| Formula | Symmetry | Functional | Plasma frequency [eV] |
|---|---|---|---|
| CaY3As4 | P2/c | ML-r2SCAN+rVV10 | 2.9 |